Formula	Space group	Functional	ρ [g cm⁻³]
La2GaSe	Cmcm	ML-r²SCAN	6.16